None of the values below was calculated or measured; each is a machine-learned estimate of what the named method would yield. Some random noise has been added.

The ML-HSE06 data give the overall binding energy for the dopant-decorated vacancy Mg2As2V in Si (remark: all defects neutral) as 7.1 eV.
The short answer is that the ML-HSE06 neutral-pair binding energy for Bi at a site normally held by P in the first coordination shell of a single Ga atom replacing In in InP is 0.62 eV.
For an interface holding an amount of O equivalent to 1/3 ML between Os(0001) and RuSi(110) (caesium chloride structure) (remark: not checked against measurements), the work of separation (relaxed separated slabs minus the joined interface, per unit area, with the impurity on its preferred side) at the ML-r2SCAN level of theory is 1.9 J/m2.
The table lists the ML-r2SCAN solute segregation energy (energy with the dopant at its preferred interface site less that with it in the semiconductor) for N at an interstitial site at an interface site in the Pb/Si(001) stack (remark: an idealized interface) as about -1.45 eV.
When an interface between Ir2Si (Co2Si type) and Si(111) containing a single As atom replacing Si (remark: an idealized interface) is treated with ML-r2SCAN, the bulk-to-interface transfer energy (dopant energy at the best interface site minus that in the semiconductor) is -1.5 eV.
ML-HSE06 predicts the binding energy for interstitial Cu paired with substitutional Ca on the Hf site at nearest-neighbour distance in monoclinic HfO2 (remark: all defects neutral) to be about 5.0 eV.
For the binding energy (energy released when two neutral defects form a neutral pair) of Cl occupying one N site directly beside interstitial N in wurtzite GaN, ML-HSE06 yields 1.8 eV.
The ML-r2SCAN result for the dopant segregation energy (best interface site relative to the semiconductor interior, negative if the interface is preferred) of substitutional C on the Ge site in the interfacial region of Ru/Ge(110) (remark: an idealized interface) is about -0.8 eV.
Method: ML-r2SCAN+rVV10; property: impurity-modified work of separation; structure: the Cd(0001)/B-ended aluminium diboride-type AlB2(0001) junction incorporating Ti impurities at 1.3e15 cm⁻² (remark: this method has passed no lab check, and failed one on pairs that react); value: about 3.0 J/m².
Result for ZrO2(111) (baddeleyite structure) coated with Ir(111), with S at 7.1 atoms per nm² at the boundary (remark: this method failed a lab check: a work of adhesion's change between two substrates), ML-r2SCAN+rVV10 level, separation energy per unit area (after relaxation, impurity kept on the side that minimizes the energy): 0.45 J/m2.
What does ML-HSE06 give for the pair binding energy (energy of the isolated neutral defects minus that of the neutral pair) of the 1NN complex of an interstitial F atom with the Zr interstitial in 3C-SiC? 2.8 eV.
What does ML-r2SCAN give for the interface segregation energy (lowest-energy interface site minus semiconductor bulk site) of the Mo2C/Si(110) interface with the Al-on-Si substitution (remark: an idealized interface)? -0.86 eV.
The defect-pair binding energy that ML-HSE06 assigns to a single Cl atom replacing Ge in the first coordination shell of the N_i defect in Ge (Fd-3m) (remark: all defects neutral) is 2.2 eV.
The ML-HSE06 result for the binding energy of the first-neighbour pair formed by the Zn_i defect and B substituting for Zn in ZnO (P63mc) (remark: all defects neutral) is 0.4 eV.
ML-HSE06 | an added N atom on top of the layer and B at a site normally held by Te on neighbouring sites in monolayer MoTe2 | pairing energy (isolated neutral defects minus neutral pair, positive if bound) | 2.6 eV
ML-r2SCAN | amorphous Ta0.7La0.3O2.2 on Si(001) with an interstitial C atom at the interface (remark: an idealized interface; a learned potential made the glass) | interface segregation energy (lowest-energy interface site minus semiconductor bulk site) | -1.3 eV
